Machine-learning estimates, not calculations

When S in place of one C atom beside Bi in place of one C atom in diamond is calculated with ML-HSE06, the binding energy of the pair in charge state +3 is -2.74 eV.

We ran ML-HSE06 on Ga on Zr's site next to S on O's site in monoclinic ZrO2 (P21/c) and found that its binding energy of the complex formed via Ga_Zr(+1) + S_O(+6) → Ga_Zr–S_O(+7) is 2.5 eV.

When a complex of a Cl interstitial and a Ni atom at an interstitial site in wurtzite GaN is calculated with ML-HSE06, the binding energy, neutral complex from neutral partners is 0.62 eV.

We ran ML-estimated HSE06 on interstitial Cl next to interstitial K in diamond cubic Si (Fd-3m) and found that its pair binding energy (Cl_i(+1) + K_i(+1) → Cl_i–K_i(+2)) is -0.02 eV.

When the Sr_C-O_i pair in 4H-SiC (P63mc) is calculated with surrogate HSE06, the binding energy of the neutral pair is 1.94 eV.

We ran estimated HSE06 on interstitial Be next to interstitial F in fluorite CaF2 and found that its binding energy for E_F pinned at the conduction band's bottom is 0.22 eV.

We ran ML-estimated HSE06 on Fe at a site normally held by Zn directly beside a single In atom replacing Zn in zinc-blende ZnS and found that its neutral complex dissociation energy is 0.37 eV.

We ran ML-estimated HSE06 on the Ag_Cd-Ag_Cd pair in zinc-blende CdTe (F-43m) and found that its binding energy (positive if they attract) (Ag_Cd(-1) + Ag_Cd(0) → Ag_Cd–Ag_Cd(-1)) is 0.09 eV.

When a beryllium atom occupying a silicon site next to a Zr_Si substitution in α-quartz SiO2 is calculated with ML-HSE06, the binding energy at E_F = the conduction band's bottom is -0.01 eV.

When the first-neighbour pair formed by Y at a site normally held by Ge and Ti substituting for Ge in rutile GeO2 (P42/mnm) is calculated with estimated HSE06, the fixed-charge binding energy for Ti_Ge(0) + Y_Ge(-1) → Ti_Ge–Y_Ge(-1) is 0.12 eV.

We ran ML-HSE06 on the Fe_Hf-Sc_Hf complex in polar orthorhombic HfO2 and found that its binding energy (positive if they attract) (Fe_Hf(0) + Sc_Hf(-1) → Fe_Hf–Sc_Hf(-1)) is 0.11 eV.

When an interstitial Ni atom and a single Ge atom replacing Zn on neighbouring sites in wurtzite ZnO is calculated with ML-predicted HSE06, the binding energy (positive if they attract) (Ge_Zn(+2) + Ni_i(+2) → Ge_Zn–Ni_i(+4)) is -1.94 eV.

We ran ML-HSE06 on Zn substituting for In paired with one N atom in an interstitial position at nearest-neighbour distance in bixbyite In2O3 and found that its binding energy associated with Zn_In(0) + N_i(+2) → Zn_In–N_i(+2) is 1.87 eV.

We ran ML-estimated HSE06 on Zr at a site normally held by In immediately neighbouring the Be_Ga substitutional defect in CuAu-type InGaAs2 (an ordered alloy) and found that its binding energy of the complex formed via Be_Ga(-1) + Zr_In(+1) → Be_Ga–Zr_In(0) is 0.25 eV.

We ran surrogate HSE06 on an Y_Zn substitution paired with substitutional Zn on the Ga sublattice in InGaZnO4 (P2/m) (an ordered alloy) and found that its binding energy with the Fermi level at the conduction band's bottom is 0.44 eV.

When the Ba_Al-Y_Al complex in wurtzite AlN is calculated with estimated HSE06, the association energy for Ba_Al(0) + Y_Al(0) → Ba_Al–Y_Al(0) is 0.15 eV.

When the S_O-Co_i complex in β-Ga2O3 is calculated with estimated HSE06, the binding energy (positive if they attract) (between neutral defects) is -0.05 eV.

We ran surrogate HSE06 on a nearest-neighbor pair of Zr substituting for Sr and C replacing an O atom in tetragonal SrTiO3 (I4/mcm) and found that its binding energy, neutral complex from neutral partners is 1.97 eV.

When B on Ga's site next to interstitial Ni in zinc-blende GaAs is calculated with ML-estimated HSE06, the association energy for B_Ga(0) + Ni_i(+1) → B_Ga–Ni_i(+1) is 0.12 eV.

When arsenic at a scandium site paired with a scandium vacancy in bixbyite Sc2O3 is calculated with ML-HSE06, the charge-conserving binding energy for As_Sc(-2) + v_Sc(-3) → As_Sc–v_Sc(-5) is -1 eV.

We ran surrogate HSE06 on Al on Hf's site next to Sn on Hf's site in HfSiO4 (I41/amd) and found that its pair binding energy (Al_Hf(+1) + Sn_Hf(0) → Al_Hf–Sn_Hf(+1)) is 0.09 eV.

When N on the Si site paired with a K atom at an interstitial site in orthorhombic Si2N2O is calculated with ML-HSE06, the energy gain upon N_Si(-2) + K_i(+1) → N_Si–K_i(-1) is 3.3 eV.

We ran ML-estimated HSE06 on a defect pair of a vacant tellurium site and the vanadium interstitial in cubic ZnTe and found that its association energy (positive means attraction) for Fermi energy at the valence band edge is -0.71 eV.

We ran estimated HSE06 on interstitial Cr next to interstitial Li in Hf0.5Zr0.5O2 in hafnia's polar orthorhombic form, with Hf and Zr in alternate (001) planes and found that its binding energy (positive if they attract) (Cr_i(+3) + Li_i(+1) → Cr_i–Li_i(+4)) is -0.33 eV.